Approximate values from a learned model for real and hypothetical materials (not first-principles results)

formula	method	free energy change per solute atom on segregation from the bulk to grain boundaries [eV]
Cr in Cu at 900 K	ML-r2SCAN	-0.3
solid solution of fluorine in copper at a temperature of 500 K	ML-r2SCAN	-1.0
solid solution of boron in gold at a temperature of 900 K	ML-r2SCAN	-0.2
B dissolved in Co (hcp) at 550 K	ML-r2SCAN	-1.3